Estimates for ideal, clean interfaces

crystal	method	remark	W_sep [J m⁻²]
YCu5(10-10) on top of CrBr3(0001)	ML-r2SCAN+rVV10	this method failed a lab check: work of separation	0.5
NiSi2(111) on top of Si(110)	ML-r2SCAN+rVV10	this method failed a lab check: work of separation	2.1
Pt2Si(101) on top of Zr2Ni(110)	ML-r2SCAN+rVV10	-	4.1
Ni3Si(110) on top of AgLaOS(102)	ML-r2SCAN+rVV10	this method failed a lab check: work of separation	2
Pnma PtSi(101) on I4/mmm Sr4As2O(101)	ML-r2SCAN+rVV10	this method failed a lab check: work of separation	1.6
IrO2(100) on top of Tl(10-11)	ML-r2SCAN+rVV10	-	1.6
AgScO2(0001) on top of hexagonal BN(0001)	ML-r2SCAN+rVV10	-	0.6
K2PdCl4(111) on top of AlN(10-10)	ML-r2SCAN+rVV10	-	0.6
Y2MoO6(100) on top of BaSrTi2O6(110) [perovskite (100)]	ML-r2SCAN+rVV10	-	1.5
Be(0001) on top of YSi(010)	ML-r2SCAN+rVV10	this method has passed no lab check, and failed one on pairs that react	2.2
LiRhO2(0001) on top of Zn2SnO4(011) [spinel (111)]	ML-r2SCAN+rVV10	-	1.3
Sc3InN(100) on top of TaON(100)	ML-r2SCAN+rVV10	this method failed a lab check: work of separation	2.4
MoO3(100) on top of Na2O(111)	ML-r2SCAN+rVV10	-	0.7
PaIr3(111) on top of BaCu2O2(100)	ML-r2SCAN+rVV10	this method failed a lab check: work of separation	2.1
V6Si5(110) on top of Ho2O2Se(01-11)	ML-r2SCAN+rVV10	this method failed a lab check: work of separation	1.6
Er(0001) on top of Tm2O2S(0001)	ML-r2SCAN+rVV10	this method failed a lab check: work of separation	3